# Surrogate-model predictions for possibly hypothetical materials

ML-r2SCAN gives Ga3AlSe4 [P3m1, trigonal] an electron effective mass m* of 0.42 mₑ. ML-BEEF-vdW, on RPBE's structures predicts that the (001) facet of Sr6AuN [C2/m, monoclinic] has an O adsorption energy (BEEF-vdW) of -2.48 eV. ML-r²SCAN+rVV10 with HSE06 band edges predicts that Fm-3m MgSe(100) on Fm-3m MgSe(100), fit 2 has a VBM of the film relative to the substrate of -0.03 eV. ML-r2SCAN gives La6Rh3Ag [P21/m] a plasma energy of 1.77 eV. ML-r2SCAN predicts that the (10-4) facet of MgZnV2O6 [P2_1/c, monoclinic] has an E_vac − E_VBM of 4.96 eV. ML-r2SCAN gives LiZrZnAgSe3S [P1, triclinic] an ε_∞ (r2SCAN) of 6.72. ML-r²SCAN+rVV10 predicts that a single silicon impurity atom in C [P6_3/mmc, hexagonal] has a dissolution energy from the elemental solute of 4.62 eV. ML-r²SCAN with HSE06 band edges gives Sb on Te's site in Cu2Al2TeS3 [C2] (remark: further charges may be stable) a (0/-) CTL above the VBM of 1.07 eV.